Estimated by a model fitted to DFT

At the ML-estimated r2SCAN+rVV10 level, lanthanum(001) bonded to lanthanum scandate (001) (orthorhombic perovskite type) (remark: this method failed a lab check: a work of adhesion's change between two substrates) shows an interface separation energy of 1.4 J/m^2.

According to ML-estimated r2SCAN+rVV10, fcc palladium(111) grown on rhombohedral RbHoS2(0001) (remark: this method failed a lab check: work of separation) has a work of separation per unit area of 0.46 J/m^2.